Machine-learning estimates, not calculations

Crystal	Space group	Case	Functional	Energy barrier for diffusion (excluding formation) [eV]
HfO2	P21/c	interstitial In atom, q = +1, monoclinic	estimated r2SCAN	2.17